Learned estimates of DFT results (not calculations).

With ML-PBEsol, we obtain for Os2MnBi [Fm-3m] an electrical resistivity at 300 K of 43.0 micro-ohm cm.
With ML-r2SCAN, we obtain for the (210) surface of RuAgB [Fdd2] a γ_surf of 1.67 J m-2.
With ML-r2SCAN, we obtain for one calcium and one tantalum atom with their lattice sites swapped in CaCTaO5 [#61] (charge: 0) a formation energy of a pair of neighbouring anti-site defects of 3.78 eV.
Calculations on RuIr2Ag8CoGaMg4 [#10] with ML-r2SCAN yield a Drude plasma frequency of 3.70 eV.
Calculations on the crystalline HfMoC2/HfO2 interface with ML-r2SCAN (remark: a learned potential made the glass; this method failed a lab check) yield an effective workfunction Φ_eff of 4.15 eV.
With ML-r²SCAN with HSE06's shift, we obtain for glassy TiO2-Y2O3-HfO2 (26.1 mol% HfO2 and 13.6 mol% Y2O3, balance TiO2) (remark: a learned potential made the glass; this method failed a lab check) an estimated Tauc gap energy ET of 4.27 eV.
With ML-r²SCAN+rVV10, we obtain for a V(110)/ZrO2-ended BaZrO3(001) stack (remark: this method failed a lab check) a W_sep of 1.97 J m-2.
With ML-r2SCAN, we obtain for the neutral V_{Pt} defect in Pt9Mg12P4 [#216] (Pt-rich limit) a defect formation energy of 0.22 eV.
With ML-HSE06, we obtain for MoNb2O6 [#12] an estimated band gap of 0.38 eV.
Calculations on alpha-cadmium diphosphide with ML-r2SCAN yield a mean linear CTE at 300 K of 6.8 10⁻⁶/K.
With ML-r²SCAN+U and HSE06, we obtain for Sc2NiO4 [#91] a static dielectric constant ε0 of 12.3.
With ML-r²SCAN with HSE06's shift, we obtain for glassy B16Se62Te22 (remark: a learned potential made the glass; this method failed a lab check) an estimated Tauc gap energy ET of 1.16 eV.
With ML-r²SCAN+rVV10, we obtain for glassy P2O5-In2O3-Ga2O3-WO3 (14.3 mol% In2O3, 13.3 mol% Ga2O3 and 9.5 mol% WO3, balance P2O5) (remark: a learned potential made the glass) a material density of 3.44 g/cm³.
With ML-r²SCAN+rVV10 with HSE06 band edges, we obtain for the BaTe(100) (Fm-3m)/Sr3Sn2O7(100) (Cmcm) heterointerface a valence band offset ΔEv (positive if lower in Sr3Sn2O7) of 2.15 eV.
With ML-r²SCAN+rVV10, we obtain for glassy HfO2-La2O3-Al2O3-ZrO2 (18.3 mol% La2O3, 12.4 mol% Al2O3 and 11.8 mol% ZrO2, balance HfO2) (remark: a learned potential made the glass) a material density of 7.13 g/cm³.
With ML-r²SCAN with HSE06's shift, we obtain for amorphous Y57Pd43 oxide (remark: a learned potential made the glass; this method failed a lab check) an estimated Tauc gap energy ET of 3.49 eV.
Calculations on a (120)-oriented Th3Ru2O10 surface [#33] with ML-r2SCAN yield a γ_surf of 1.32 J m-2.
With ML-r²SCAN+rVV10, we obtain for a (100)-oriented Bi2HgBr12 surface [#2] (from the bulk band edges) an ionization energy of 7.25 eV.
With ML-HSE06, we obtain for glassy GeO2-Al2O3-SrO (27.4 mol% Al2O3 and 6.4 mol% SrO, balance GeO2) (remark: a learned potential made the glass) an estimated band gap Eg including band-tail states of 4.77 eV.
With ML-r2SCAN, we obtain for AlPtCa [#198] a formation energy per atom of -0.96 eV per atom.
With ML-r2SCAN, we obtain for MnSi3P5 [#1] a bulk elastic modulus of 117 GPa.
With ML-r²SCAN with HSE06 band edges, we obtain for a Mo5Si3 contact to AlN(10-10) (remark: this method failed a lab check) an n-type barrier height of 2.49 eV.
Calculations on one silicon and one vanadium atom with their lattice sites swapped in V2Tb2SiGe2O11 [#227] (charge: 0) with ML-r²SCAN+U yield a formation energy of a pair of neighbouring anti-site defects of 2.94 eV.
With ML-r2SCAN, we obtain for the a-SiO2/a-HfO2 heterostructure with a ternary oxide interlayer of 50 cation% B and 50 cation% Ta (remark: a learned potential made the glass; this method failed a lab check; the HfO2 is largely crystalline) a shift in threshold voltage of -0.218 V.